A fitted model's guesses for materials that may not exist.

[ML-DFT-r2SCAN] monoclinic V2Ru3Zn2 (C2/m): free-carrier plasma frequency = 2.90 eV
[ML-DFT-r2SCAN] orthorhombic TbCoCu (Pnma): free-carrier plasma frequency = 2.21 eV
[ML-DFT-r2SCAN] orthorhombic YRuRh (Imma): free-carrier plasma frequency = 4.38 eV
[ML-r²SCAN+rVV10] orthorhombic KBa2Ag3Te6 (Immm): free-carrier plasma frequency = 2.96 eV
[ML-r²SCAN+rVV10] orthorhombic SrIrBi3 (Pmn21): free-carrier plasma frequency = 2.80 eV
[ML-DFT-r2SCAN] rhombohedral Zr8Zn6Si3Ni4 (R3): free-carrier plasma frequency = 1.79 eV
[ML-DFT-r2SCAN] Sc4Rh3Ag (P4/mmm): free-carrier plasma frequency = 4.49 eV
[ML-DFT-r2SCAN] tetragonal Ba2Ru7B8 (P42/m): free-carrier plasma frequency = 1.93 eV
[ML-DFT-r2SCAN] Sc4Ag6Ge9Au6Se5 (P1): free-carrier plasma frequency = 2.23 eV
[ML-DFT-r2SCAN] orthorhombic La15Zn4In15Pd6 (Immm): free-carrier plasma frequency = 1.87 eV
[ML-r²SCAN+rVV10] Ca2AuAs (Amm2): free-carrier plasma frequency = 1.07 eV
[ML-DFT-r2SCAN] tetragonal TaNb14Ga (P4/mmm): free-carrier plasma frequency = 5.52 eV
[ML-DFT-r2SCAN] orthorhombic La7AlIn2Ru14 (Cmcm): free-carrier plasma frequency = 2.05 eV
[ML-DFT-r2SCAN] tetragonal ScGa3Sb2Rh6 (P-4): free-carrier plasma frequency = 3.25 eV
[ML-DFT-r2SCAN] orthorhombic Y5Mg14Ga3Sn3 (Pnnm): free-carrier plasma frequency = 2.20 eV
[ML-DFT-r2SCAN] orthorhombic BaIn3Zn (Imm2): free-carrier plasma frequency = 4.29 eV
[ML-DFT-r2SCAN] monoclinic YS2Bi2O4Te2 (C2/m): free-carrier plasma frequency = 2.22 eV
[ML-DFT-r2SCAN] orthorhombic TiMn6Al6 (Imm2): free-carrier plasma frequency = 1.70 eV
[ML-DFT-r2SCAN] orthorhombic Zr5In (Cmmm): free-carrier plasma frequency = 2.93 eV
[ML-DFT-r2SCAN] YPtSn3 (Cmmm): free-carrier plasma frequency = 3.71 eV
[ML-DFT-r2SCAN] orthorhombic Zr7Co2Pd2 (Imm2): free-carrier plasma frequency = 2.18 eV
[ML-DFT-r2SCAN] rhombohedral La5OS4 (R-3m): free-carrier plasma frequency = 4.23 eV
[ML-DFT-r2SCAN] monoclinic Ti3MgSi3 (C2/m): free-carrier plasma frequency = 2.10 eV
[ML-DFT-r2SCAN] rhombohedral LiY6Mg22 (R3m): free-carrier plasma frequency = 2.78 eV